Approximate values: calculated results with some random noise added.

If approximate HSE06 is used for the V_N-Be_Al associate in aluminium nitride (AlN), the resulting binding energy for neutral pair from neutral constituents (isolated defects minus complex) is about 4.90 eV.
Property: 3D migration barrier; system: aluminum interstitial migration in calcium difluoride (CaF2) (Fm-3m, no. 225, fluorite-type, q = +1); approximate HSE06 value: 1.18 eV.
We report the approximate r2SCAN grain boundary segregation energy for the lowest-energy site for Se dissolved in Mo at 750 K as about -1.82 eV.
Property: barrier to migration in the [0 0 1] direction; system: iron interstitial migration in germanium(IV) oxide (GeO2) (P3121, no. 152, α-quartz, q = +3, unpaired electrons: 5); approximate r2SCAN value: about 0.46 eV.
Approximate r2SCAN puts the barrier to migration in the [0 0 1] direction for platinum interstitial migration in germanium(IV) oxide (GeO2) (P42/mnm, no. 136, rutile, q = +2) at 1.88 eV.
Based on approximate r2SCAN, the ideal work of separation with unrelaxed surfaces for the crystalline V3ZrN4/ZrO2 interface, interfacial oxygen 7 nm⁻² (remark: a learned potential made the glass) is estimated at 3.82 J/m².
If you need the binding energy for O_C²⁺ + V_Si⁻ -> (O_C–V_Si)⁺ (isolated defects minus complex) for the V_Si-O_C associate in 4H-carborundum (remark: v_Si can rearrange into a lower defect), approximate r2SCAN gives about 3.30 eV.
Density functional theory with approximate HSE06 puts the interfacial segregation energy relative to bulk GaAs for Zn in place of Al or Ga at the interface of Al0.25Ga0.75As on GaAs(001) (1.56×10¹⁴ per cm²) at about 0.07 eV.
The approximate HSE06 result for the binding energy for Fermi level at the host's own trapped hole's level (isolated defects minus complex) of the H_i-Zr_Ga associate in β-gallium sesquioxide (C2/m, no. 12) is -0.16 eV.
The table lists the approximate r²SCAN+rVV10 with HSE06 band edges Φ_Bn for LaRh(111) on rhombohedral GeTe(11-20) (remark: this method failed a lab check: a barrier's change between two metals on one substrate) as 0.5 eV.
What does approximate HSE06 give for the binding energy for As_N⁰ + V_Ga²⁻ -> (As_N–V_Ga)²⁻ (isolated defects minus complex) of the V_Ga-As_N associate in gallium mononitride (GaN) (remark: As_N–v_Ga can rearrange into a lower defect)? 2.7 eV.
In this work, the Φ_Bp for Cu6Sn5(100) on NaBr(110) (remark: this method failed a lab check: a barrier's change between two metals on one substrate) at the approximate r²SCAN+rVV10 with HSE06 band edges level is 3.52 eV.
As for lanthanum interstitial migration in InGaAs2 (P-4m2, no. 115, ordered zinc-blende, q = +3), the migration energy for two-dimensional diffusion in the (0 0 1) plane with approximate r2SCAN comes out at 0.56 eV.
Approximate r2SCAN ideal work of separation with unrelaxed surfaces for the NiTi/HfO2 interface (remark: a learned potential made the glass): about 3.04 J/m².
For the binding energy for neutral pair from neutral constituents (isolated defects minus complex) of interstitial H next to interstitial H in 2H-WS2 (P63/mmc), approximate HSE06 yields about 3.00 eV.
Question: For Ge migration by the vacancy mechanism in Ru (P63/mmc, hcp, on Ru's site, paired with a vacancy of Ru), what is the energy of the highest-lying transition state in which the impurity atom moves in approximate r2SCAN? Answer: 0.5 eV.
Approximate HSE06 + spin-orbit coupling segregation energy E_seg from the bulk for substitutional In on Si site 3 (4 Ti and 3 Si neighbors) in layer 1 of the a-Ti0.50Si0.50/Si interface (sample 3): about -1.3 eV.
